# Surrogate-model predictions for materials that may not exist (not calculations)

Ca8S5Ti3O24 in P4/mmm was studied in ML-r2SCAN+U, where its conduction-band effective mass equals 2.9 mₑ. ZnTe/In0.8125Al0.1875As on ZnS0.25Te0.75(001) was studied in ML-HSE06 with spin–orbit coupling (remark: this method failed a lab check), where its valence band offset ΔE_v (positive if lower in In0.8125Al0.1875As) equals 0.11 eV. Within ML-r2SCAN meta-GGA, a Ga3AgTi5(11-22) slab in No. 193 is found to have a specific surface energy of 1.82 J m⁻². Within ML-r2SCAN+U, Cu2In2Ge4O13 in P21/m is found to have a bulk modulus K of 90 GPa.